Machine-learning estimates, not calculations

crystal; space group; case; theory; binding energy (positive if they attract) (Se_O(+4) + v_Hf(0) → Se_O–v_Hf(+4)) [eV]
monoclinic HfO2; P21/c; nearest-neighbour pair of one Se atom in place of a host O atom and the Hf monovacancy; ML-predicted HSE06; 7.69